Values estimated by a neural network (not simulated directly).

## B2 Bi1 F1 O4 [P3<sub>2</sub>, no. 145], N<sub>O</sub>
ML-DD-RSH-CAM results
remark: further charges may be stable
transition level above valence band (+1/0): 1.41 eV

## Ga1 In1 N2 [Pmc2<sub>1</sub>, no. 26], N<sub>In</sub>
ML-DD-RSH-CAM results
remark: further charges may be stable
transition level above valence band (+1/0): 1.35 eV

## Bi3 In1 Se8 Sn2 [C2/m, no. 12], Ga<sub>Sn</sub>
ML-r2SCAN+rVV10 with HSE06 band edges results
remark: further charges may be stable
transition level above valence band (+1/0): 0.53 eV

## As1 Ge2 Mg2 P3 [C2, no. 5], Nb<sub>Ge</sub>
ML-r2SCAN with HSE06 band edges results
remark: further charges may be stable
transition level above valence band (+1/0): 0.83 eV

## Cr1 Mg2 S8 Y3 [R-3m, no. 166], H<sub>i</sub>
ML-r2SCAN+rVV10 with HSE06 band edges results
remark: further charges may be stable
transition level above valence band (+1/0): 1.90 eV

## KBaYSi2O7 [P21/c], Yb on Y's site
ML-r2SCAN with HSE06 band edges results
remark: further charges may be stable
transition level above valence band (+1/0): 1.00 eV

## RbVO2I2 [P1], I vacancy
ML-r2SCAN with HSE06 band edges results
remark: further charges may be stable
transition level above valence band (+1/0): 1.10 eV

## CdZn3Te4 [P-43m], As on Cd's site
ML-HSE06 hybrid DFT results
remark: further charges may be stable
transition level above valence band (+1/0): 1.25 eV